A fitted model's guesses for possibly hypothetical materials (not first-principles results).

* Zr<sub>2</sub>AuSn<sub>3</sub> (space group Cm): ML-DFT-r2SCAN imaginary part of the interband dielectric function at 0.5 eV 61
* Sc3RuCo2 (space group P4/mmm): ML-DFT-r2SCAN spin polarisation at the Fermi level 6 %
* CaYBe17 (space group R3m): ML-DFT-r2SCAN longitudinal sound velocity 9.60 km/s
* KCd<sub>2</sub>F<sub>5</sub> (space group P4<sub>2</sub>/nbc): ML-r2SCAN shifted to the HSE06 gap index of refraction along c at a wavelength of 589 nm 1.50
* Al<sub>2</sub>Rh (space group P-3m1): ML-DFT-r2SCAN R at the reflectance dip 38.0 %
* Nb(110) on Ta-ended TaN(0001) (ε-TaN structure): ML-r2SCAN+rVV10 (remark: this method failed a lab check) θ<sub>c</sub> 0 degrees
* LaCa<sub>3</sub>Ni (space group Pm-3m): ML-DFT-r2SCAN stiffness coefficient c<sub>12</sub> 17 GPa
* Cd<sub>3</sub>ZnS<sub>4</sub> (space group P-43m), lithium-for-zinc substitution: ML-r2SCAN with HSE06 band edges (remark: further charges may be stable) (0/-) level's depth below the conduction band minimum 2.11 eV
* CuGaSn (space group F-43m): ML-DFT-r2SCAN imaginary part of the interband dielectric function at 1.5 eV 33.3
* Zr<sub>2</sub>WNb<sub>3</sub> (space group R-3m): ML-DFT-r2SCAN density 9.1 g/cm^3
* Gd6ThMnBi (space group Fm-3m): ML-r2SCAN+rVV10 Fermi velocity v<sub>F</sub> (rms) 2.34 ×10⁵ m/s
* Fm-3m Tl2PtCl6(100) on I-42m Cu2CdSnS4(001): ML-r2SCAN+rVV10 shortest distance across the interface 2.49 angstrom
* SrBi(AsO<sub>3</sub>)<sub>2</sub> (space group C2/c): ML-DFT-r2SCAN wavelength of the dip in R(λ) 521 nm
* BaGeTe2 (space group R-3m), neutral Ge vacancy: ML-r2SCAN+rVV10 vacancy-induced change in total magnetic moment 0.004 Bohr magnetons
* K<sub>2</sub>UO<sub>4</sub> (space group Immm): ML-DFT-r2SCAN infrared intensity I<sub>IR</sub> of the strongest IR-active phonon 2205 km/mol
* Mg<sub>3</sub>FeCo<sub>8</sub> (space group Cm): ML-DFT-r2SCAN worst-axis resistivity scaling figure of merit ρ<sub>0</sub> × λ 13.5 ×10⁻¹⁶ Ω m²
* Ru<sub>2</sub>Co<sub>2</sub>BeAs<sub>2</sub> (space group I4/m): ML-DFT-r2SCAN energy by which FM order is favored over the best competing order -9 meV per magnetic atom
* La<sub>2</sub>TiZnSi<sub>2</sub>MoO<sub>13</sub> (space group P-1): ML-DFT-HSE06 below-bandgap Fresnel reflectance 0.099
* Li<sub>6</sub>La<sub>3</sub>Cu<sub>8</sub>MoPd<sub>2</sub> (space group P1): ML-DFT-r2SCAN opaque-surface solar absorptance α<sub>sol</sub> 37.4 %
* FeRe2O8 (space group Pm-3m): ML-r2SCAN+U+rVV10 vibrational free energy at 200 K 51.9 meV per atom
* C<sub>6</sub>H<sub>14</sub>N<sub>4</sub>O<sub>6</sub> (space group P2<sub>1</sub>/c): ML-r2SCAN+rVV10 shifted to the HSE06 gap photon energy at which the direct absorption coefficient reaches 1 μm⁻¹ 4.96 eV
* MgZnS<sub>2</sub> (space group Pnma): ML-DFT-HSE06 estimated min. direct gap (incl. SOC) 3.91 eV
* Ca<sub>18</sub>As<sub>6</sub>PtAu<sub>2</sub> (space group Cm): ML-r2SCAN+rVV10 volume-specific absorption cross-section σ<sub>abs</sub>/V of a small sphere in H₂O (700–1350 nm) 9.3 μm²/μm³
* PtIn<sub>4</sub>Sn<sub>3</sub> (space group P4/mmm): ML-DFT-r2SCAN worst-axis resistivity scaling figure of merit ρ<sub>0</sub> × λ 15.0 ×10⁻¹⁶ Ω m²